Machine-learning estimates, not calculations

Within ML-predicted hybrid DFT (HSE06), a complex of germanium at a substitutional site and vanadium at a substitutional site in elemental silicon (Si) is found to have a binding energy (positive if they attract) (between neutral defects) of 0.1 eV.
A complex of substitutional carbon on the nitrogen site and substitutional zirconium on the boron site in h-boron nitride was studied in estimated hybrid DFT (HSE06), where its binding energy (positive if they attract) (between neutral defects) equals 3.15 eV.